Machine-learning estimates, not calculations

ML-r2SCAN predicts that Te in interstitial configuration [+2] in Al2O3 (C2/m) (θ-phase) has a hopping barrier for long-range diffusion of 0.81 eV.